{"compound": "Ti2TeS3(001) surface", "space_group": "Pm", "method": "ML-RPBE", "energy of adsorption of COOH (GGA-RPBE) [eV]": 0.24}